Estimates, from a fitted model

Columns: ML-estimated volume per atom [Å³ per atom]; ML-estimated thermal conductivity [W/mK]; ML-estimated melting temperature [kelvins]; ML-estimated ΔH_f [eV/atom]; ML-estimated shear modulus G [GPa]
NaMg2AuO3F2 = 11.6, 3.32, 1334, -2.3, 48.8
Sr2Cu2TeCl2O6 = 16.5, 2.10, 1379, -1.9, 27.6
K4Te3ClO = 34, 0.69, 794, -1.3, 8.3
SrYFe0.1B0.9O4 = 13.0, 2.86, 1867, -3.4, 53
Bi2HgF12 = 15.2, 0.97, 516, -1.8, 13.7
Li3SCl = 16.2, 3.32, 1158, -1.7, 27.3
GaTe2Se = 29, 2.08, 859, -0.36, 16.5
H4BRu6BrO2 = 10.7, 8.1, 1163, -0.46, 51
Bi2Mg3S6 = 22, 1.16, 1296, -1.0, 27.2
PbRu3 = 15.5, 15.5, 1629, 0.29, 64
Cd3C3Cl2 = 20, 2.43, 792, -0.13, 15.7
Sn0.8Ge0.2Se = 26, 0.83, 896, -0.41, 16.8
NdIn4Cu = 23, 30.0, 1029, -0.40, 31.9
CaV4O11 = 13.1, 2.21, 1286, -2.6, 35.9
BaGd2ZnSe5 = 26, 0.79, 1579, -1.9, 28.7
CaCdS2O8 = 12.5, 2.21, 1179, -2.0, 29.1
Yb3NbO7 = 12.7, 1.59, 2368, -3.5, 75
CeAs1.96P0.04Pd3 = 18.1, 6.0, 1390, -0.8, 36.8
Ga4P4H12Cl2O19 = 10.7, 1.85, 788, -1.8, 26.3
Eu2RuGe2O7 = 14.6, 2.94, 1632, -2.4, 41.2
Mn3Cu (Cmcm) = 13.3, 16.8, 1295, -0.02, 61
BiH10N2Cl5O = 13.8, 0.73, 490, -0.72, 8.1
Na8H3O4Pb = 15.8, 1.61, 833, -1.2, 16.6
C8H8Sr2F6N4P = 11.5, 1.59, 602, -1.0, 9.4